ML estimates for possibly hypothetical materials (not calculations)

| compound | space group | method | result |
|---|---|---|---|
| Au2Ti2Si | No. 166 | ML-DFT (r2SCAN) | mean sound speed 2.19 km/s |
| SnCs2Ge3O9 | No. 176 | ML-r2SCAN+SOC | conduction spin splitting 0.0 meV |